Estimated by a model fitted to DFT

Si, vanadium interstitial complexed with a selenium substitutional | estimated hybrid DFT (HSE06) | pairing energy for neutral pair from neutral constituents (positive means attraction) 1.23 eV
cubic Y2O3 (Ia-3), Cl_O-N_O complex | surrogate HSE06 | association energy for Cl_O(+1) + N_O(0) → Cl_O–N_O(+1) 0.2 eV